Q: What does ML-DD-RSH-CAM give for Ti on In's site in ZnIn2O4 in Fd-3m (remark: further charges may be stable)?
A: The (1+/0) charge transition level above the VBM is 3.80 eV.

Q: What does ML-r2SCAN meta-GGA give for the crystalline YZrN2–amorphous Al2O3 interface (remark: a learned potential made the glass)?
A: The ideal work of separation with unrelaxed surfaces is 1.92 J/m².

Q: What does ML-r2SCAN+rVV10 give for Ba7Sr7Sn10Sb2 in Pm?
A: The estimated band-gap energy is 0.00 eV.

Q: What does ML-r2SCAN meta-GGA give for Lu3AlO6 in Ia-3?
A: The hole effective mass is 2.59 m0.

Q: What does ML-r2SCAN meta-GGA give for amorphous Al98Sc2 oxynitride with 20% N (remark: a learned potential made the glass)?
A: The formation energy per atom is -2.69 eV/atom.

Q: What does ML-HSE06 with spin–orbit coupling give for the interface of Si0.4375Ge0.53125Sn0.03125 with Zn0.9375Mg0.0625Se0.1875Te0.8125, pseudomorphic on Ge(001) (remark: this method failed a lab check)?
A: The CBO (Zn0.9375Mg0.0625Se0.1875Te0.8125 − Si0.4375Ge0.53125Sn0.03125) is 0.59 eV.

Task: estimate the ML-r2SCAN+rVV10 result for K3Cr11S18(001) in C2/m (from the bulk band edges).
Answer: E_vac − E_VBM 3.37 eV

Q: What does ML-r2SCAN+U give for Cu2Pt3O8 in C2/m?
A: The enthalpy of formation is -0.67 eV/atom.

Q: What does ML-r2SCAN meta-GGA give for HfNi2Ga on GaP(001)?
A: The interfacial energy is 0.60 J/m².

Task: estimate the ML-r2SCANh result for ZnBe4O5 in Pc (remark: without LO-TO splitting).
Answer: highest-frequency Γ mode without LO–TO splitting 913 1/cm

Task: estimate the ML-r2SCAN+rVV10 result for monoclinic Ag2SiS3 (001) with a cubic CoAl (111) overlayer (remark: this method failed a lab check).
Answer: work of separation 2.04 J/m²

Task: estimate the ML-r2SCAN meta-GGA result for the largely disordered PbPd–amorphous Al2O3 interface (remark: a learned potential made the glass; this method failed a lab check).
Answer: EWF 4.22 eV

Task: estimate the ML model of a dielectric-dependent hybrid with spin–orbit coupling result for the interface of AgSbO3 with NaTaO3, pseudomorphic on LaGaO3(001) (remark: this method failed a lab check).
Answer: VBO (AgSbO3 − NaTaO3) 1.03 eV

Q: What does ML-r2SCAN meta-GGA give for the (11-4) surface of Cu2MgSiTeS3 in Cm (from the bulk band edges)?
A: The E_vac − E_VBM is 5.32 eV.

Task: estimate the ML-r2SCAN with HSE06 band edges result for α-Ga2O3 (0001) with a Ho overlayer (remark: this method failed a lab check; 4f levels left out).
Answer: Φ_Bn -0.01 eV

Task: estimate the ML-r2SCAN with HSE06 band edges result for a titanium interstitial in calcium titanate in Pnma (remark: further charges may be stable).
Answer: (1+/0) charge transition level above the VBM 3.96 eV

Task: estimate the ML-r2SCAN+rVV10 with HSE06 band edges result for the anti-ThCr2Si2-type Gd2BiO2 (001)/tetragonal KN3 (112) interface (remark: this method failed a lab check; 4f levels left out).
Answer: Φ_Bn 1.22 eV

Task: estimate the ML-r2SCAN meta-GGA result for Co4In3SnO12 in R3.
Answer: G-modulus 86 GPa

Task: estimate the ML-r2SCAN meta-GGA result for the crystalline Pt3Al–amorphous ZrO2 interface, with 4.5 O/nm² at the interface (remark: a learned potential made the glass; this method failed a lab check).
Answer: EWF 5.44 eV

Q: What does ML-r2SCAN meta-GGA give for ScHfTi4 in Immm?
A: The bulk modulus B_0 is 96 GPa.

Q: What does ML-r2SCAN+rVV10 with HSE06 band edges give for Cu(111) on TiO2(101) (rutile structure)?
A: The Φ_Bn is 0.42 eV.

Q: What does ML-r2SCAN meta-GGA give for Zr6SnIrC5(110) in P4/mmm?
A: The E_ads(H) from r2SCAN is -0.97 eV.

Q: What does ML-r2SCAN meta-GGA give for NdEuCuO4 in I4mm (remark: 4f levels left out)?
A: The estimated band-gap energy is 0.09 eV.

Task: estimate the ML-HSE06 hybrid DFT result for PbTi2O6 in Pbcn.
Answer: estimated band-gap energy 3.35 eV